{"compound": "In0.75Al0.25As0.1875P0.8125/GaAs0.8125P0.1875 on GaAs(110)", "method": "ML-HSE06 + SOC", "remark": "this method failed a lab check", "CBO (GaAs0.8125P0.1875 − In0.75Al0.25As0.1875P0.8125) [eV]": -0.03}
{"compound": "Ir(100)/BiOCl monolayer contact", "method": "ML-r²SCAN+rVV10", "unrelaxed separation energy per unit area [J m⁻²]": 0.69}
{"compound": "CaAgPb", "space_group": "P-62m", "system": "(11-21) surface", "method": "ML-r2SCAN", "specific surface energy [J m⁻²]": 0.66}
{"compound": "Im-3m Na(100) on Pnma PtGe(011)", "method": "ML-r²SCAN+rVV10", "remark": "this method failed a lab check", "interfacial work of separation [J m⁻²]": 1.49}
{"compound": "Sr2NbSbO6", "space_group": "Pmmn", "method": "ML-r2SCAN", "electron effective mass m* [m_e]": 0.95}
{"compound": "CaPt5B12", "space_group": "C2/m", "method": "ML-r2SCAN", "formation energy [eV/atom]": -0.25}
{"compound": "Li2Ga5Al9", "space_group": "P4/nmm", "system": "Al–Li antisite pair, charge: 0", "method": "ML-r2SCAN", "formation energy of a close antisite pair [eV]": 0.37}
{"compound": "Nd4Re2O11", "space_group": "P42/n", "method": "ML-r²SCAN and HSE06", "static dielectric constant κ": 20.7}
{"compound": "Ba2GaNbO6", "space_group": "Fm-3m", "system": "substitutional Cl on the O site, optimal growth conditions for forming the defect", "method": "ML-r²SCAN with HSE06 band edges", "remark": "further charges may be stable", "midgap formation energy [eV]": 2.16}
{"compound": "VP4/c-BN(110) metal-semiconductor junction", "method": "ML-r2SCAN", "interface energy per unit area [J m⁻²]": 3.67}
{"compound": "ZrAl3/AlGaN2(0001) metal-semiconductor junction", "method": "ML-r2SCAN", "interface energy per unit area [J m⁻²]": 0.83}
{"compound": "Na3Hf3V2PO15", "space_group": "C2/c", "method": "ML-r2SCAN", "effective mass of holes [m_e]": 7.4}
{"compound": "Ba3Al2O6", "space_group": "R3c", "method": "ML-r2SCAN", "elastic shear modulus [GPa]": 32.3}
{"compound": "Sb24H18Br4As2N12", "space_group": "P-1", "method": "ML-r²SCAN+rVV10", "formation energy [eV/atom]": -0.20}
{"compound": "LiAc2MnO6", "space_group": "Fm-3m", "system": "(110) surface", "method": "ML-r2SCAN", "ΔE_F* (r2SCAN) [eV]": 0.11}
{"compound": "Na4V2ZnSi2O12", "space_group": "Aem2", "method": "ML-r2SCAN", "elastic shear modulus [GPa]": 28.4}
{"compound": "Ag2InGaTe4", "space_group": "I-4", "system": "interstitial H, in the growth that favours it most", "method": "ML-r²SCAN+rVV10 with HSE06 band edges", "remark": "further charges may be stable", "midgap formation energy [eV]": 1.77}
{"compound": "K3YSi4HgO11", "space_group": "P-1", "method": "ML-HSE06", "predicted E_gap [eV]": 4.25}
{"compound": "Hf9Ta7N24", "space_group": "C2", "method": "ML-r²SCAN, quasi-harmonic to first order", "r2SCAN-calculated average linear thermal expansivity at room temperature [ppm/K]": 6.1}
{"compound": "a-Si0.55Al0.39Sr0.06O0.95N0.53", "method": "an ML model of a learned potential", "specific mass [g cm⁻³]": 2.90}
{"compound": "film of VH2(111) on Sb2Te(0001)", "method": "ML-r²SCAN+rVV10", "remark": "this method failed a lab check", "interfacial work of separation [J m⁻²]": 0.57}
{"compound": "InFe2Ni2Ru4Rh3", "space_group": "P4/mmm", "method": "ML-r2SCAN", "incompressibility [GPa]": 230}
{"compound": "Rb3LiSn4Sb4", "space_group": "Cmm2", "method": "ML-r2SCAN", "electron effective mass m* [m_e]": 0.35}
{"compound": "Sc15Pd4Pt3Rh8", "space_group": "R3m", "method": "ML-r2SCAN", "Drude plasma energy ħΩ_p [eV]": 4.15}
{"compound": "Li8Cu3HgGe4", "space_group": "P-43m", "system": "(100) slab", "method": "ML-r²SCAN+rVV10", "specific surface energy [J m⁻²]": 1.09}
{"compound": "CuAu(101) on Mg2SiO4(100) (olivine structure)", "method": "ML-r²SCAN+rVV10 with HSE06 band edges", "n-type barrier height [eV]": 3.82}
{"compound": "RbMg4P3", "space_group": "R-3m", "system": "(0001) slab", "method": "ML-r2SCAN", "ionization potential [eV]": 1.55}
{"compound": "AuOF", "space_group": "R-3", "system": "interstitial H", "method": "ML-r²SCAN with HSE06 band edges", "remark": "further charges may be stable", "(+/0) level relative to the valence band maximum [eV]": 1.94}
{"compound": "ZnSTe (Te content 62.5%)–Al0.4375Ga0.5625As0.8125Sb0.1875 heterointerface, coherently strained to (110)-oriented InP", "method": "ML-HSE06 + SOC", "remark": "this method failed a lab check", "CBO (Al0.4375Ga0.5625As0.8125Sb0.1875 − ZnS0.375Te0.625) [eV]": -0.18}
{"compound": "iron sesquioxide (Fe2O3)", "space_group": "Pbcn", "system": "(100) slab, from the bulk band edges", "method": "ML-HSE06", "ionization potential [eV]": 6.62}
{"compound": "CoAl31O48", "space_group": "R3", "system": "(10-11) surface", "method": "ML-r2SCAN", "ionization potential [eV]": 6.45}
{"compound": "Cd3Al/amorphous HfO2 stack, interfacial oxygen 2 nm⁻²", "method": "ML-r2SCAN", "remark": "a learned potential made the glass", "unrelaxed interfacial separation energy per unit area [J m⁻²]": 2.31}